SrLi$_{4}$CaGe$_{2}$O$_{8}$ (No. 5) was studied in ML-GW (G0W0 from r2SCAN), where its estimated min. direct gap (incl. SOC) equals 7.10 eV.
Rb$_{6}$Ti$_{2}$O$_{7}$ (No. 14) was studied in ML-r²SCAN, where its ν equals 0.303.